Surrogate-model predictions for materials that may not exist (not calculations):

Within ML-r2SCAN meta-GGA, Zr₅Hf₅Si₄Sb₄ [#64] is found to have a cohesive energy of the solid of 5.82 eV atom⁻¹. Within ML-r2SCAN meta-GGA, Ba3RhN3 [P63/m] is found to have a cohesive energy of the solid of 4.25 eV atom⁻¹. CuIn₆Al₆CaSb₄ [#8] was studied in ML-r²SCAN+rVV10, where its cohesive energy of the solid equals 3.24 eV atom⁻¹. Within ML-r²SCAN+rVV10, La6SiPt3Se7 [R3m] is found to have a cohesive energy of the solid of 5.83 eV atom⁻¹. AlCrMoB₂ [#63] was studied in ML-r2SCAN meta-GGA, where its cohesive energy of the solid equals 5.37 eV atom⁻¹. Within ML-r2SCAN meta-GGA, Pd₂MgZr₂ [#71] is found to have a cohesive energy of the solid of 4.78 eV atom⁻¹. Pt₃Pd₄Hf [#71] was studied in ML-r2SCAN meta-GGA, where its cohesive energy of the solid equals 5.58 eV atom⁻¹. Within ML-r2SCAN meta-GGA, CrCsH₃ [#194] is found to have a cohesive energy of the solid of 2.39 eV atom⁻¹. GaNiBa [#156] was studied in ML-r2SCAN meta-GGA, where its cohesive energy of the solid equals 3.50 eV atom⁻¹. TiAg₂SiO₅ [#114] was studied in ML-r2SCAN meta-GGA, where its cohesive energy of the solid equals 5.33 eV atom⁻¹. C₉H₁₇B₁₀NO [#2] was studied in ML-r²SCAN+rVV10, where its cohesive energy of the solid equals 4.90 eV atom⁻¹. Within ML-r2SCAN meta-GGA, Sr10La5Zr3 [P4/mmm] is found to have a cohesive energy of the solid of 2.90 eV atom⁻¹. Within ML-r2SCAN meta-GGA, Mg₃KCs₂P₃ [#129] is found to have a cohesive energy of the solid of 2.76 eV atom⁻¹. Within ML-r²SCAN+rVV10, ZrBa₂O₄ [#62] is found to have a cohesive energy of the solid of 6.43 eV atom⁻¹. Within ML-r2SCAN meta-GGA, YAgB [#63] is found to have a cohesive energy of the solid of 4.82 eV atom⁻¹. Within ML-r2SCAN meta-GGA, Mg₇Yb [#215] is found to have a cohesive energy of the solid of 1.78 eV atom⁻¹. Within ML-r2SCAN meta-GGA, Rh₃ScY₂ [#65] is found to have a cohesive energy of the solid of 5.70 eV atom⁻¹. Mg₂Al₂O₅ [#11] was studied in ML-r2SCAN meta-GGA, where its cohesive energy of the solid equals 5.90 eV atom⁻¹. Within ML-r²SCAN+rVV10, C₁₀H₂₄Br₃HgSn [#2] is found to have a cohesive energy of the solid of 3.86 eV atom⁻¹. Within ML-r²SCAN+rVV10, Cu₂NaRbI₄ [#23] is found to have a cohesive energy of the solid of 2.78 eV atom⁻¹. Within ML-r²SCAN+rVV10, AlSr₂SbSe₂ [#44] is found to have a cohesive energy of the solid of 4.19 eV atom⁻¹. Within ML-r²SCAN+rVV10, CdSrRbBr₅ [#15] is found to have a cohesive energy of the solid of 3.18 eV atom⁻¹. WMgNa₄O₆ [#15] was studied in ML-r²SCAN+rVV10, where its cohesive energy of the solid equals 5.00 eV atom⁻¹. RaPb2Ge2 [R-3m] was studied in ML-r²SCAN+rVV10, where its cohesive energy of the solid equals 3.49 eV atom⁻¹. Sc₄Eu₅Ge [#123] was studied in ML-r2SCAN meta-GGA, where its cohesive energy of the solid equals 3.18 eV atom⁻¹. Within ML-r2SCAN meta-GGA, BaLaAgGe₂Au [#1] is found to have a cohesive energy of the solid of 4.06 eV atom⁻¹. Within ML-r2SCAN meta-GGA, La2Tl3OsRu3C4 [P21/c] is found to have a cohesive energy of the solid of 5.76 eV atom⁻¹. TlY₃Na₂BaF₁₆ [#3] was studied in ML-r2SCAN meta-GGA, where its cohesive energy of the solid equals 5.16 eV atom⁻¹. BaSi₂Hg₂C₄ [#2] was studied in ML-r2SCAN meta-GGA, where its cohesive energy of the solid equals 5.00 eV atom⁻¹. IrMnLaSc [#1] was studied in ML-r2SCAN meta-GGA, where its cohesive energy of the solid equals 5.15 eV atom⁻¹. Within ML-r²SCAN+rVV10, Cs2BaCaF6 [P21/c] is found to have a cohesive energy of the solid of 4.87 eV atom⁻¹. Cs4ZnCdTe4 [Ibam] was studied in ML-r²SCAN+rVV10, where its cohesive energy of the solid equals 2.65 eV atom⁻¹.